Properties predicted by machine learning for materials that may not exist (not calculations).

When GdSb7S19 (space group #188) is calculated with ML-r²SCAN and HSE06, the hydrostatic piezoelectric strain coefficient (magnitude) is 1.31 pC/N.
We ran ML-r²SCAN on KZnVO4 (space group P21) and found that its hydrostatic piezoelectric strain coefficient (magnitude) is 5.03 pC/N.
When Ba3CaMn2O8 (space group P4mm) is calculated with ML-r²SCAN+U and HSE06, the hydrostatic piezoelectric strain coefficient (magnitude) is 3.85 pC/N.
We ran ML-r²SCAN on Ga4GeS7 (space group #7) and found that its hydrostatic piezoelectric strain coefficient (magnitude) is 2.25 pC/N.
We ran ML-r²SCAN+rVV10 and r²SCAN on Cd3Al2Se6 (cadmium aluminum selenide) (space group #146) and found that its hydrostatic piezoelectric strain coefficient (magnitude) is 0.93 pC/N.
We ran ML-r²SCAN+rVV10 and r²SCAN on Tl2Te3 (thallium telluride) (space group #9) and found that its hydrostatic piezoelectric strain coefficient (magnitude) is 19.59 pC/N.
We ran ML-r²SCAN+rVV10 and r²SCAN on BaSrCaAsP (space group #36) and found that its hydrostatic piezoelectric strain coefficient (magnitude) is 3.89 pC/N.
When AgYCr4Se8 (silver yttrium chromium selenide) (space group #216) is calculated with ML-r²SCAN and HSE06, the hydrostatic piezoelectric strain coefficient (magnitude) is 0.00 pC/N.
We ran ML-r²SCAN+U and HSE06 on BiZnB3O7 (space group #39) and found that its hydrostatic piezoelectric strain coefficient (magnitude) is 5.01 pC/N.
We ran ML-r²SCAN+rVV10 and r²SCAN on SrHgGeS4 (space group #40) and found that its hydrostatic piezoelectric strain coefficient (magnitude) is 1.24 pC/N.
We ran ML-r²SCAN on PbSc2Nb2O9 (lead scandium niobium oxide) (space group #36) and found that its hydrostatic piezoelectric strain coefficient (magnitude) is 15.26 pC/N.
When NbPtIn intermetallic (space group #216) is calculated with ML-r²SCAN, the hydrostatic piezoelectric strain coefficient (magnitude) is 0.03 pC/N.